ML estimates for materials that may not exist (not simulated directly).

When LaPd9Bi2 [Pmmn] is calculated with ML-DFT (r2SCAN), the estimated band gap with SOC is 0.00 eV. When BiSnO2Cl [P-1] is calculated with ML-HSE06+D3, the estimated band gap with SOC is 2.29 eV.